Rough figures, taken from calculations and perturbed at random

approximate HSE06 predicts that the Sc_Zr substitutional defect directly beside a single Mg atom replacing Zr in m-ZrO2 (remark: the host may rearrange around Mg_Zr–Sc_Zr(0); the host may rearrange around Mg_Zr(+1)) has a binding energy of the pair in charge state 0 of 0.4 eV. approximate HSE06 gives gallium at an aluminum site paired with a vacant oxygen site in alpha-Al2O3 a binding energy of the neutral pair of 0.72 eV. approximate HSE06 gives zirconium at a hafnium site next to an oxygen interstitial in HfO2 [Pca21] a neutral-state association energy of 0.39 eV.